Estimated by a model fitted to DFT

Task: estimate the ML-r2SCAN+rVV10 result for B2 SmRh(110) covered by orthorhombic chrome carbide (001).
Answer: work of separation 3.48 J m-2

Q: What does ML-r2SCAN+rVV10 give for orthorhombic chrome carbide (101) covered by hexagonal magnesium(0001)?
A: The work of separation is 2.66 J m-2.

Task: estimate the ML-r2SCAN+rVV10 result for tetragonal AlInP2(001) [zincblende (100)] covered by GdFeO3-type SRO(010) (remark: this method failed a lab check: work of separation).
Answer: work of separation 1.96 J m-2

Task: estimate the ML-r2SCAN+rVV10 result for C2/c Ba2ZnO3(001) on I-42d AgAlTe2(101).
Answer: work of separation 1.17 J m-2

Task: estimate the ML-r2SCAN+rVV10 result for cubic LaRu2(111) covered by B2 PrHg(111).
Answer: work of separation 3.18 J m-2

Q: What does ML-r2SCAN+rVV10 give for Pm-3m RuAl(110) on P4/nmm BaHI(001) (remark: this method failed a lab check: work of separation)?
A: The work of separation is 0.6 J m-2.

Q: What does ML-r2SCAN+rVV10 give for body-centered cubic tungsten(110) covered by monoclinic Ni3Sn4(20-1)?
A: The work of separation is 3.51 J m-2.

Q: What does ML-r2SCAN+rVV10 give for cubic cobalt(II,III) oxide (110) covered by cubic lead titanate (110)?
A: The work of separation is 2.5 J m-2.

Q: What does ML-r2SCAN+rVV10 give for hexagonal niobium diboride (10-11) covered by tetragonal Mn2Au(001)?
A: The work of separation is 3.48 J m-2.

Q: What does ML-r2SCAN+rVV10 give for tetragonal dititanium nitride (110) covered by 3C-Ag(110)?
A: The work of separation is 2.83 J m-2.

Q: What does ML-r2SCAN+rVV10 give for hexagonal dysprosium(10-10) covered by Cu3Au-type NbIr3(100)?
A: The work of separation is 4.69 J m-2.

Task: estimate the ML-r2SCAN+rVV10 result for CsCl-type YbPd(110) covered by cubic PtAl(100).
Answer: work of separation 2.56 J m-2

Q: What does ML-r2SCAN+rVV10 give for cubic Li2AgSb(100) covered by hexagonal dihafnium sulfide (10-12) (remark: this method failed a lab check: work of separation)?
A: The work of separation is 2.19 J m-2.

Task: estimate the ML-r2SCAN+rVV10 result for scheelite-type CaZnF4(001) covered by body-centered cubic niobium(110) (remark: this method failed a lab check: work of separation).
Answer: work of separation 1.67 J m-2

Q: What does ML-r2SCAN+rVV10 give for orthorhombic CaNb2O4(010) covered by body-centered cubic molybdenum(110) (remark: this method failed a lab check: work of separation)?
A: The work of separation is 1.37 J m-2.

Q: What does ML-r2SCAN+rVV10 give for face-centered cubic platinum(100) covered by cubic ZrMo2(100)?
A: The work of separation is 5.85 J m-2.

Task: estimate the ML-r2SCAN+rVV10 result for Fm-3m Ni(110) on R-3c GaF3(10-14) (remark: this method failed a lab check: work of separation).
Answer: work of separation 1.15 J m-2

Q: What does ML-r2SCAN+rVV10 give for tetragonal Y2BiO2(001) covered by orthorhombic FeAl3Si2(001)?
A: The work of separation is 2.35 J m-2.

Q: What does ML-r2SCAN+rVV10 give for Fm-3m Ca(111) on Pnma HfSi(001)?
A: The work of separation is 1.91 J m-2.

Task: estimate the ML-r2SCAN+rVV10 result for Im-3m Ta(110) on P63/mmc Pm(0001).
Answer: work of separation 3.04 J m-2

Task: estimate the ML-r2SCAN+rVV10 result for Pm-3m Cu3Au(111) on R-3m La2GeI2(0001) (remark: this method failed a lab check: work of separation).
Answer: work of separation 0.43 J m-2

Q: What does ML-r2SCAN+rVV10 give for I41/amd Sn(100) on Cmcm ZrGe2(010)?
A: The work of separation is 1.65 J m-2.

Q: What does ML-r2SCAN+rVV10 give for orthorhombic copper zinc silicon sulfide (010) covered by rhombohedral PdCoO2(01-12) (remark: this method failed a lab check: work of separation)?
A: The work of separation is 0.97 J m-2.

Q: What does ML-r2SCAN+rVV10 give for cubic TmMg(100) covered by cubic vanadium nitride (100)?
A: The work of separation is 2.6 J m-2.